Estimates only: a machine-learned model predicted what each named method would give, and no value below is a calculation or measurement. Some random noise has been added.

Density functional theory with ML-HSE06 puts the defect-pair binding energy (all species neutral, positive for attraction) for a defect pair in anatase TiO2 with the Ba-on-Ti substitution next to the B_i defect at about 5.1 eV.
ML-HSE06 | the nearest-neighbour configuration of the Hf interstitial and Bi on the Se sublattice in bulk 2H-WSe2 | pair stabilization energy (energy saved by combining two neutral defects into a neutral complex) | about 0.90 eV
Property: neutral complex binding energy; system: the Ag_i defect in the first coordination shell of one N atom in an interstitial position in SiC (F-43m); ML-HSE06 value: 2.2 eV.
Question: For a complex of an extra Fe atom on the monolayer and one N atom adsorbed on the sheet at nearest-neighbour separation in monolayer WS2, what is the pair binding energy (neutral charge states, negative if unbound) in ML-HSE06? Answer: 2.8 eV.
This section concerns an adsorbed C atom adjacent to an extra C atom on the monolayer in monolayer WS2, whose binding energy (neutral pair relative to its separate neutral parts, positive if bound) in ML-HSE06 is 0.7 eV.
With exchange and correlation described by ML-HSE06, the neutral binding energy (referenced to the two isolated neutral defects, positive if pairing is favoured) for a single Zr atom replacing Mo immediately neighbouring the Au-on-Mo substitution in bulk 2H-MoS2 is 0.5 eV.
If ML-HSE06 is used for a single Te vacancy in the first coordination shell of substitutional Li on the Cd site in CdTe, the resulting binding energy (energy released when two neutral defects form a neutral pair) is 1.79 eV.
